orthorhombic Fe5GdP3 [Pnma] by ML-r²SCAN → plasma frequency 1.64 eV